Predictions of a model fitted to DFT for real and hypothetical materials (not calculations):

[ML-r2SCAN] V4Rh5Zn [P4/mmm]: colour parameter L* = 83.5
[ML-r2SCAN+rVV10] Ac3PSe2 [C2/c]: colour parameter L* = 39.9
[ML-r2SCAN+rVV10] Sr₂PdBiRh [R-3]: colour parameter L* = 74.6
[ML-r2SCAN] Al₂ScTeN [P4/mmm]: colour parameter L* = 72.0
[ML-r2SCAN] Hf₂Rh₅Fe [Pbam]: colour parameter L* = 77.0
[ML-r2SCAN] Ba2PdAuBe [P21/m]: colour parameter L* = 74.5
[ML-r2SCAN] Hf₃Zr₃Os₄Cd₃ [I4mm]: colour parameter L* = 76.5
[ML-r2SCAN] LaAgAu₂Fe₄ [R-3m]: colour parameter L* = 79.2
[ML-r2SCAN] NdB₄ [P4/mbm]: colour parameter L* = 65.8
[ML-r2SCAN] Zr₂NiAl₈ [P4/mmm]: colour parameter L* = 76.0
[ML-r2SCAN] Zn5Fe3Si3Pt6Au4 [P2/m]: colour parameter L* = 80.7
[ML-r2SCAN] Mg₄Cu [P4/mbm]: colour parameter L* = 94.9